Machine-learning estimates, not calculations

## α-Al2O3, Mg at an Al site beside Be replacing an Al atom
estimated HSE06 results
pair binding energy at total charge -2: -0.45 eV